ML-r²SCAN+rVV10 predicts that Ag$_2$Br$_8$Th (Cmc2$_1$) has a hole mass of 3.14 m_e.

ML-r²SCAN+rVV10 predicts that C21H34O4SGe (P1) has a hole mass of 14.5 m_e.

ML-r²SCAN+U gives cerous arsenate (I4$_1$22) a hole mass of 37 m_e.

ML-r²SCAN+rVV10 predicts that NaPSSnZn (R3m) has a hole mass of 0.53 m_e.